Surrogate-model predictions for materials that may not exist:

With an ML model of the study of a defect (r²SCAN+rVV10, against HSE06's band edges), we obtain for interstitial carbon in As₂Te₂Se (#166) (remark: further charges may be stable) a defect formation energy (DFE) with EF at the center of the band gap, under defect-favoring growth conditions of 3.6 eV.
Calculations on a zinc-on-aluminum antisite in AgZn₃AlSe₅ (#1) (Δμ at the growth limit of lowest defect ΔHf) with ML-r²SCAN with HSE06 band edges (remark: further charges may be stable) yield a midgap formation energy of 0.1 eV.
Calculations on interstitial O in Lu2Ti2O7 (C2/m) (in the growth that favours it most) with ML-r²SCAN with HSE06 band edges (remark: further charges may be stable) yield a midgap formation energy of 1.4 eV.
Calculations on interstitial hydrogen in Mg₃ZnTe₄ (#14) with an ML model of the study of a defect (r²SCAN+rVV10, against HSE06's band edges) (remark: further charges may be stable) yield a defect formation energy (DFE) with EF at the center of the band gap, under defect-favoring growth conditions of 1.7 eV.
Calculations on nitrogen substituting for oxygen in Sm₃Pa₃Co₂O₁₄ (#194) with an ML model of the study of a defect (r²SCAN, against HSE06's band edges) (remark: further charges may be stable) yield a defect formation energy (DFE) with EF at the center of the band gap, under defect-favoring growth conditions of 2.2 eV.
Calculations on an arsenic monovacancy in Ge₂As₂Se₅ (#164) (Δμ at the growth limit of lowest defect ΔHf) with ML-r²SCAN+rVV10 with HSE06 band edges (remark: further charges may be stable) yield a midgap formation energy of -0.9 eV.
With ML-r²SCAN+rVV10 with HSE06 band edges, we obtain for boron substituting for arsenic in InAlAs₂ (#115) (Δμ at the growth limit of lowest defect ΔHf) (remark: further charges may be stable) a midgap formation energy of 2.4 eV.
Calculations on interstitial Al in WO3 (P21/c) with an ML model of the study of a defect (r²SCAN, against HSE06's band edges) (remark: further charges may be stable) yield a defect formation energy (DFE) with EF at the center of the band gap, under defect-favoring growth conditions of -2.5 eV.
Calculations on a tungsten monovacancy in Li₂HfWO₆ (#146) (Δμ at the growth limit of lowest defect ΔHf) with ML-r²SCAN with HSE06 band edges (remark: further charges may be stable) yield a midgap formation energy of 7.1 eV.
With ML-r²SCAN with HSE06 band edges, we obtain for Ga vacancy in FeSc(GaO3)2 (R-3) (in the growth that favours it most) (remark: further charges may be stable) a midgap formation energy of 3.3 eV.
With ML-r²SCAN with HSE06 band edges, we obtain for platinum substituting for terbium in TbSF (#129) (Δμ at the growth limit of lowest defect ΔHf) (remark: further charges may be stable) a midgap formation energy of 2.6 eV.
With ML-r²SCAN with HSE06 band edges, we obtain for nickel substituting for titanium in Sr₂TiO₃F₂ (#129) (Δμ at the growth limit of lowest defect ΔHf) (remark: further charges may be stable) a midgap formation energy of 0.4 eV.